Estimated by a model fitted to DFT

surrogate r2SCAN+rVV10 predicts that Pm-3m CsBr(110) on Pbam Ca2SnO4(010) has a work of separation of 0.9 J/m².
surrogate r2SCAN+rVV10 gives a film of Cmcm TiSi2(010) on Pnma GeSe(001) (remark: this method failed a lab check: work of separation) a work of separation of 1.6 J/m².